| formula | symmetry | case | theory | remark | result |
|---|---|---|---|---|---|
| H4CrPaO6 | C2 | - | ML-r2SCAN+U | - | formation energy from the elements -2.11 eV atom⁻¹ |
| glassy Ge₄₃Si₄₇Se₁₀ | - | - | ML-DFT-HSE06 | a learned potential made the glass | estimated E_gap (excl. tail states) 1.79 eV |
| La₂TiO₅ | Cmcm | - | ML-DFT-r2SCAN | - | low-frequency dielectric constant 22.4 |
| glassy 83.7SiO₂-9.9Y₂O₃-6.4La₂O₃ (mol%) | - | - | ML-DFT-HSE06 | a learned potential made the glass | estimated gap with tail states 5.85 eV |
| Li₃Y₂AcS₆ | C2/m | - | ML-DFT-r2SCAN | - | m_h 1.09 m₀ |
| ScMgP | P-6m2 | neutral Mg vacancy, Mg-rich | ML-DFT-r2SCAN | - | E_f 0.30 eV |
| amorphous Ge16Ga9Si5Se40S30 | - | - | ML-r2SCAN+D3 | a learned potential made the glass | energy of formation per atom -0.31 eV atom⁻¹ |
| Y₃ONS₂ | C2/m | zirconium substitutional on yttrium | ML-DFT-HSE06 | further charges may be stable | (−/0) level relative to the valence band maximum 3.30 eV |
| SrSiN₂ | Cmce | missing silicon atom | ML-DFT-HSE06 | further charges may be stable | (0/+) level relative to the valence band maximum 1.55 eV |
| AlCd/amorphous Al₂O₃ gate stack, with 7 interfacial O atoms per nm² | - | - | ML-DFT-r2SCAN | a learned potential made the glass | unrelaxed work of separation 3.40 J m⁻² |
| BiRuO₄ | P2₁/c | - | ML-r2SCAN and HSE06 | - | low-frequency dielectric constant 59.1 |
| monolayer arsenene supported on Ni (100) | - | - | ML-r2SCAN+rVV10 | - | unrelaxed work of separation W_sep 2.05 J m⁻² |
| junction between β-Al₀.₅In₀.₂₅Ga₁.₂₅O₃ and β-AlIn₀.₅Ga₀.₅O₃, coherently strained to (001)-oriented β-Al₀.₂₅Ga₁.₇₅O₃ | - | - | an ML model of a dielectric-dependent hybrid with spin–orbit coupling | this method failed a lab check | conduction-band offset (β-AlIn₀.₅Ga₀.₅O₃ minus β-Al₀.₅In₀.₂₅Ga₁.₂₅O₃) -0.08 eV |
| Sr3La2UAs6 | C2/m | - | ML-r2SCAN+rVV10 | - | m_h 1.35 m₀ |
| glassy 30.4Ta₂O₅-29.6La₂O₃-25.6SnO₂-14.4SiO₂ (mol%) | - | - | ML-DFT-r2SCAN | a learned potential made the glass | static relative permittivity ε_r 18.4 |
| TiTa2 | I4/mmm | (001) surface | an ML model of the study of adsorption in HSE06+D4 (starting from r2SCAN+rVV10's structures) | - | O adsorption energy (HSE06+D4) -3.02 eV |